Compound; Theory; Remark; Interfacial work of separation [J/m^2]
K(110)–TiO2(101) (anatase structure) interface; ML-r2SCAN+rVV10; this method failed a lab check; 1.01
Be(0001)–SnO2(101) (rutile structure) interface; ML-r2SCAN+rVV10; this method failed a lab check; 2.90